Estimates for ideal, clean interfaces

{"formula": "P4/nmm LaOF(101) on F-43m ZnSe(111)A", "xc": "surrogate r²SCAN+rVV10", "work of separation [J/m²]": 0.8}
{"formula": "Fm3̄m LaMg₃(100)/P6/mmm ScB₂(112̄0) interface", "xc": "surrogate r²SCAN+rVV10", "work of separation [J/m²]": 2.9}
{"formula": "R3̄ CrGeTe₃(0001)/P6₃/mmc InGaO₃(0001) interface", "xc": "surrogate r²SCAN+rVV10", "work of separation [J/m²]": 0.3}
{"formula": "Fm3̄m NiSi₂(110)/Cmcm FeAl₆(001) interface", "xc": "surrogate r²SCAN+rVV10", "work of separation [J/m²]": 1.9}
{"formula": "P3̄m1 SiTe₂(0001)/Fd3̄m Ag₂MoO₄(111) interface", "xc": "surrogate r²SCAN+rVV10", "remark": "this method failed a lab check: work of separation", "work of separation [J/m²]": 0.5}
{"formula": "Im3̄m Ta(110)/Pnma P₂O₅(100) interface", "xc": "surrogate r²SCAN+rVV10", "remark": "this method failed a lab check: work of separation", "work of separation [J/m²]": 0.7}
{"formula": "Pm3̄m YB₆(110)/Fm3̄m Au(110) interface", "xc": "surrogate r²SCAN+rVV10", "work of separation [J/m²]": 2.8}
{"formula": "Pm3̄m TbHg(110)/Pnma Ca₂Ge(011) interface", "xc": "surrogate r²SCAN+rVV10", "remark": "this method failed a lab check: work of separation", "work of separation [J/m²]": 1.5}
{"formula": "Ga(010) on a FeSi-type RhSi(001) substrate", "xc": "surrogate r²SCAN+rVV10", "remark": "this method has passed no lab check, and failed one on pairs that react", "work of separation [J/m²]": 2.2}
{"formula": "Pmn21 Ag3PS4(100) on I4/mmm Ca4Bi2O(001)", "xc": "surrogate r²SCAN+rVV10", "work of separation [J/m²]": 0.8}
{"formula": "R3̄m RbDyS₂(101̄4)/P6₃mc CdS(101̄0) interface", "xc": "surrogate r²SCAN+rVV10", "work of separation [J/m²]": 0.6}
{"formula": "Pm3̄m LaCd(110)/Cmcm BaPd(010) interface", "xc": "surrogate r²SCAN+rVV10", "work of separation [J/m²]": 1}
{"formula": "Bi(0001) on a fluorite-type PbF₂(110) substrate", "xc": "surrogate r²SCAN+rVV10", "remark": "this method failed a lab check: a work of adhesion's change between two substrates", "work of separation [J/m²]": 0.2}
{"formula": "P4/mmm CoPt(100)/R3̄m Sb(0001) interface", "xc": "surrogate r²SCAN+rVV10", "work of separation [J/m²]": 2.2}
{"formula": "I41md TaAs(001) on Fm-3m Co2MnGa(110)", "xc": "surrogate r²SCAN+rVV10", "work of separation [J/m²]": 4.7}
{"formula": "P4/nmm PrOBr(001)/F4̄3m CdS(110) interface", "xc": "surrogate r²SCAN+rVV10", "work of separation [J/m²]": 0.3}
{"formula": "I4/mcm W₂B(001)/P6/mmm LaZn₅(101̄0) interface", "xc": "surrogate r²SCAN+rVV10", "work of separation [J/m²]": 3.5}
{"formula": "Fd3̄m MgCu₂(110)/Pm3̄m HfRu(110) interface", "xc": "surrogate r²SCAN+rVV10", "work of separation [J/m²]": 3.3}
{"formula": "Bi(0001) on IrO2(110) (rutile structure)", "xc": "surrogate r²SCAN+rVV10", "remark": "this method has passed no lab check, and failed one on pairs that react", "work of separation [J/m²]": 1.2}
{"formula": "Fm3̄m Ir(111)/I4/mmm CaO₂(001) interface", "xc": "surrogate r²SCAN+rVV10", "remark": "this method failed a lab check: work of separation", "work of separation [J/m²]": 2.6}
{"formula": "Fm-3m Pt(111) on I4/mmm SnF4(001)", "xc": "surrogate r²SCAN+rVV10", "remark": "this method failed a lab check: work of separation", "work of separation [J/m²]": 0.4}
{"formula": "P6̄m2 WC(112̄0)/Pnnm RuP₂(001) interface", "xc": "surrogate r²SCAN+rVV10", "remark": "this method failed a lab check: work of separation", "work of separation [J/m²]": 4.4}
{"formula": "Fm-3m MgO(100) on P-4m2 AlGaAs2(100) [zincblende (110)]", "xc": "surrogate r²SCAN+rVV10", "work of separation [J/m²]": 0.5}
{"formula": "Fm3̄m ZrO₂(110)/P3₁21 GaPO₄(101̄0) interface", "xc": "surrogate r²SCAN+rVV10", "work of separation [J/m²]": 0.9}